Compound & Space group & Method & Estimated bandgap [eV] \\
\hline
Mn$_4$Re$_3$Sb$_{19}$Mo$_3$ & Cmmm, orthorhombic & ML-hybrid DFT (HSE06) & 0.00 \\
Zn$_3$WN$_4$ & I$\bar{4}$2m, tetragonal & ML-GW (G₀W₀@r²SCAN) & 3.43 \\